At the ML-r2SCAN+rVV10 level, C₃H₅CuO₄S (P2₁/c, no. 14) shows a shear modulus of 11.4 GPa.

At the ML-HSE06, on the structure from r2SCAN+U level, LiCu₂GaSn₂O₈ (Imm2, no. 44) shows an electronic permittivity of 3.87.

According to ML-DFT (r2SCAN), amorphous silicon magnesium strontium oxynitride (Mg/(Si+Mg+Sr) = 0.16, Sr/(Si+Mg+Sr) = 0.13, N/(N+O) = 0.14) (remark: a learned potential made the glass) has a predicted gap with tail states of 3.74 eV.

According to ML-DFT (r2SCAN), SrSb₂Te₄ (Cmcm, no. 63) has a shear modulus of 16.4 GPa.

At the ML-DFT (r2SCAN) level, a (110) slab of InZrRh₂ (Fm3̄m, no. 225) shows a surface energy of 1.41 J/m².

At the ML-r2SCAN+U and HSE06 level, RaPtTeO₆ (P312, no. 149) shows a static permittivity of 9.1.

According to ML-DFT (r2SCAN), W3Ti on amorphous HfO2 (remark: a learned potential made the glass) has a unrelaxed work of separation of 3.39 J/m².

At the ML-r2SCAN+rVV10 level, the (100) surface of Zn2Cd3Ge9Te14 (Pm-3m) shows a surface energy of 0.34 J/m².

At the ML-DFT (r2SCAN) level, Nb20Ga3Fe9 (F-43m) shows an energy of formation of -0.07 eV per atom.

According to ML-r2SCAN+rVV10 with HSE06 band edges, the interface between Au(111) and NaCl(110) (rock salt type) has an electron barrier of 3.57 eV.

At the ML-hybrid DFT (HSE06) level, a (100) slab of Sc₂Se₂S (C2/m, no. 12) (from the bulk band edges) shows an ionization potential of 6.04 eV.

According to ML-DFT (r2SCAN), the (1-31) surface of V7Ta8NC16 (P-1) has a surface energy of 1.51 J/m².